Estimated by a model fitted to DFT

We ran surrogate r2SCAN+rVV10 on P63/mmc Co(0001) on Cmcm AgCuS(110) (remark: this method failed a lab check: work of separation) and found that its W_sep is 1.95 J/m2.
We ran surrogate r2SCAN+rVV10 on a film of hexagonal Hf5Al3N (10-10) on cubic zinc thioaluminate (110) (remark: this method failed a lab check: work of separation) and found that its W_sep is 1.55 J/m2.
We ran surrogate r2SCAN+rVV10 on a film of titanium disilicide (111) (Fddd) on cubic MgPd (100) and found that its W_sep is 3.36 J/m2.
When a film of trigonal SrZn2As2 (0001) on trigonal hafnium disulfide (0001) is calculated with surrogate r2SCAN+rVV10, the W_sep is 0.35 J/m2.
We ran surrogate r2SCAN+rVV10 on a film of hexagonal Zr5Si3 (10-10) on cubic Ti3AlN (110) and found that its W_sep is 4.15 J/m2.
We ran surrogate r2SCAN+rVV10 on a film of trigonal dititanium oxide (0001) on orthorhombic Ba3GeO (010) (remark: this method failed a lab check: work of separation) and found that its W_sep is 1.47 J/m2.
When a film of cubic yttrium dodecaboride (100) on cubic ThGe (100) is calculated with surrogate r2SCAN+rVV10, the W_sep is 2.52 J/m2.
When a film of cubic NdPt2 (111) on cubic lithium oxide (111) is calculated with surrogate r2SCAN+rVV10 (remark: this method failed a lab check: work of separation), the W_sep is 1.2 J/m2.
When a film of cubic cobalt aluminide (110) on cubic MgPd (100) is calculated with surrogate r2SCAN+rVV10, the W_sep is 3.4 J/m2.
We ran surrogate r2SCAN+rVV10 on a film of tetragonal magnesium germanium phosphide (001) on hexagonal calcium monophosphide (10-10) and found that its W_sep is 1.52 J/m2.
We ran surrogate r2SCAN+rVV10 on a film of trigonal Ba5Nb4O15 (0001) on monoclinic ScAl3N4 (010) [wurtzite (11-20)] and found that its W_sep is 1.04 J/m2.
We ran surrogate r2SCAN+rVV10 on a film of hexagonal zirconium (10-11) on tetragonal tin (100) and found that its W_sep is 3.08 J/m2.
When CuPd (110)/rock salt-type potassium chloride (001) is calculated with surrogate r2SCAN+rVV10 (remark: this method failed a lab check: a work of adhesion's change between two substrates), the W_sep is 0.54 J/m2.
When Fm-3m Rh(110) on Pm-3n V3Sb(100) is calculated with surrogate r2SCAN+rVV10, the W_sep is 5.72 J/m2.
We ran surrogate r2SCAN+rVV10 on Pm-3m NiAl(110) on P63/mmc Mg(10-11) and found that its W_sep is 1.99 J/m2.
When a film of tetragonal copper gallium diselenide (101) on trigonal tin diselenide (0001) is calculated with surrogate r2SCAN+rVV10, the W_sep is 0.27 J/m2.
When a film of cubic cesium zirconium chloride (110) on cubic indium arsenide (110) is calculated with surrogate r2SCAN+rVV10, the W_sep is 0.16 J/m2.
When a film of orthorhombic tantalum monoboride (010) on hexagonal aluminum nitride (10-10) is calculated with surrogate r2SCAN+rVV10 (remark: this method failed a lab check: work of separation), the W_sep is 3.09 J/m2.
We ran surrogate r2SCAN+rVV10 on a film of orthorhombic lanthanum lutetium oxide (100) on cubic VFeSb (110) and found that its W_sep is 2.14 J/m2.
When Pm-3m ZrIr3(100) on P42/mnm MoO2(100) is calculated with surrogate r2SCAN+rVV10, the W_sep is 2.65 J/m2.
We ran surrogate r2SCAN+rVV10 on a film of tetragonal AgIn5Se8 (001) on orthorhombic potassium aurate (010) and found that its W_sep is 0.4 J/m2.
We ran surrogate r2SCAN+rVV10 on a film of hexagonal tungsten mononitride (0001) on trigonal thulium oxysulfide (0001) (remark: this method failed a lab check: work of separation) and found that its W_sep is 2.69 J/m2.
We ran surrogate r2SCAN+rVV10 on a film of cubic TiTc (110) on cubic rubidium calcium fluoride (110) (remark: this method failed a lab check: work of separation) and found that its W_sep is 0.81 J/m2.
When Pm-3m ScAl3(110) on I-42d CuInS2(101) is calculated with surrogate r2SCAN+rVV10 (remark: this method failed a lab check: work of separation), the W_sep is 1.7 J/m2.
We ran surrogate r2SCAN+rVV10 on yttrium (0001)/fluorite-type cadmium fluoride (111) (remark: this method failed a lab check: a work of adhesion's change between two substrates) and found that its W_sep is 3.2 J/m2.
When a film of hexagonal nickel nitride (0001) on tetragonal Ta2Se (001) is calculated with surrogate r2SCAN+rVV10, the W_sep is 1.57 J/m2.
When a film of cubic YIr2 (110) on hexagonal Ti2AlC (0001) is calculated with surrogate r2SCAN+rVV10, the W_sep is 4.86 J/m2.
When Fd-3m Ge(100) on C2/m Gd3BiO3(100) is calculated with surrogate r2SCAN+rVV10, the W_sep is 1.48 J/m2.
When a film of cubic platinum (110) on hexagonal LaGa2 (10-11) is calculated with surrogate r2SCAN+rVV10, the W_sep is 4.32 J/m2.
We ran surrogate r2SCAN+rVV10 on a film of hexagonal potassium bismuthide (0001) on rhombohedral MgPSe3 (0001) and found that its W_sep is 0.33 J/m2.
When a film of cubic TiRu (100) on orthorhombic Ag2BaSnS4 (001) is calculated with surrogate r2SCAN+rVV10 (remark: this method failed a lab check: work of separation), the W_sep is 2.85 J/m2.
We ran surrogate r2SCAN+rVV10 on a film of trigonal hafnium diselenide (0001) on rhombohedral calcium stannate (10-14) and found that its W_sep is 0.36 J/m2.